Machine-learning estimates for possibly hypothetical materials.

When amorphous Ni52Sr48 oxide is calculated with ML-r2SCAN with HSE06's shift (remark: a learned potential made the glass; this method failed a lab check), the estimated E_Tauc is 3.7 eV. When a-Si0.52B0.48O0.12N1.09 is calculated with ML-r2SCAN with HSE06's shift (remark: a learned potential made the glass; this method failed a lab check), the estimated E_Tauc is 4.3 eV. We ran ML-r2SCAN with HSE06's shift on amorphous Si77Cu14Zn9 oxide (remark: a learned potential made the glass; this method failed a lab check) and found that its estimated E_Tauc is 4.8 eV. When a-Ta2O5-SrO (36.1 mol% SrO, balance Ta2O5) is calculated with ML-r2SCAN with HSE06's shift (remark: a learned potential made the glass; this method failed a lab check), the estimated E_Tauc is 4.8 eV. When a-Ta2O5-Ga2O3 (31 mol% Ga2O3, balance Ta2O5) is calculated with ML-r2SCAN with HSE06's shift (remark: a learned potential made the glass; this method failed a lab check), the estimated E_Tauc is 4.8 eV. We ran ML-r2SCAN with HSE06's shift on a-SiO2-Ta2O5-Y2O3 (18.5 mol% Ta2O5 and 13.9 mol% Y2O3, balance SiO2) (remark: a learned potential made the glass; this method failed a lab check) and found that its estimated E_Tauc is 5.3 eV. When amorphous Mo58Ba24Sc18 oxide is calculated with ML-r2SCAN with HSE06's shift (remark: a learned potential made the glass; this method failed a lab check), the estimated E_Tauc is 4.3 eV. When amorphous Ge23Se36S34Te7 is calculated with ML-r2SCAN with HSE06's shift (remark: a learned potential made the glass; this method failed a lab check), the estimated E_Tauc is 1.8 eV. When a-Lu2O3-SiO2-CaO-GeO2 (29.2 mol% SiO2, 13.1 mol% CaO and 11.7 mol% GeO2, balance Lu2O3) is calculated with ML-r2SCAN with HSE06's shift (remark: a learned potential made the glass; this method failed a lab check), the estimated E_Tauc is 5.2 eV. We ran ML-r2SCAN with HSE06's shift on amorphous La64Mg18Ca18 oxide (remark: a learned potential made the glass; this method failed a lab check) and found that its estimated E_Tauc is 4.8 eV. When amorphous Li91Pb9 oxide is calculated with ML-r2SCAN with HSE06's shift (remark: a learned potential made the glass; this method failed a lab check), the estimated E_Tauc is 3.5 eV. We ran ML-r2SCAN with HSE06's shift on a-Nb2O5-ZrO2-Y2O3-Al2O3 (23.8 mol% Nb2O5, 17.7 mol% Y2O3 and 12.3 mol% Al2O3, balance ZrO2) (remark: a learned potential made the glass; this method failed a lab check) and found that its estimated E_Tauc is 4.5 eV. When amorphous Ta85Ge15 alloy is calculated with ML-r2SCAN with HSE06's shift (remark: a learned potential made the glass; this method failed a lab check), the estimated E_Tauc is 2.8 eV. We ran ML-r2SCAN with HSE06's shift on a-TeO2-TiO2-Nb2O5-Bi2O3 (24.2 mol% TiO2, 6 mol% Nb2O5 and 3.8 mol% Bi2O3, balance TeO2) (remark: a learned potential made the glass; this method failed a lab check) and found that its estimated E_Tauc is 3.6 eV. When a-Ta2O5-Ga2O3-ZrO2-SiO2 (24.8 mol% ZrO2, 22.5 mol% Ga2O3 and 20.2 mol% SiO2, balance Ta2O5) is calculated with ML-r2SCAN with HSE06's shift (remark: a learned potential made the glass; this method failed a lab check), the estimated E_Tauc is 5.0 eV. When a-Lu2O3-BaO (29.1 mol% BaO, balance Lu2O3) is calculated with ML-r2SCAN with HSE06's shift (remark: a learned potential made the glass; this method failed a lab check), the estimated E_Tauc is 4.8 eV. When a-Al2O3-B2O3-CaO (18.2 mol% CaO and 10.9 mol% B2O3, balance Al2O3) is calculated with ML-r2SCAN with HSE06's shift (remark: a learned potential made the glass; this method failed a lab check), the estimated E_Tauc is 5.8 eV. We ran ML-r2SCAN with HSE06's shift on a-W0.48Ti0.36B0.16O1.9N0.33 (remark: a learned potential made the glass; this method failed a lab check) and found that its estimated E_Tauc is 3.6 eV. When a-Ge40Si36S24 is calculated with ML-r2SCAN with HSE06's shift (remark: a learned potential made the glass; this method failed a lab check), the estimated E_Tauc is 1.0 eV. We ran ML-r2SCAN with HSE06's shift on a-Te54Si25S21 (remark: a learned potential made the glass; this method failed a lab check) and found that its estimated E_Tauc is 1.0 eV. When a-Ta2O5-SiO2-HfO2 (27.9 mol% SiO2 and 25 mol% HfO2, balance Ta2O5) is calculated with ML-r2SCAN with HSE06's shift (remark: a learned potential made the glass; this method failed a lab check), the estimated E_Tauc is 4.9 eV. When a-Si0.52Al0.48O0.7N0.7 is calculated with ML-r2SCAN with HSE06's shift (remark: a learned potential made the glass; this method failed a lab check), the estimated E_Tauc is 5.0 eV. When a-Al2O3-ZrO2-La2O3 (26.1 mol% ZrO2 and 11.3 mol% La2O3, balance Al2O3) is calculated with ML-r2SCAN with HSE06's shift (remark: a learned potential made the glass; this method failed a lab check), the estimated E_Tauc is 5.8 eV. When a-Te63Si25Zn12 is calculated with ML-r2SCAN with HSE06's shift (remark: a learned potential made the glass; this method failed a lab check), the estimated E_Tauc is 1.2 eV.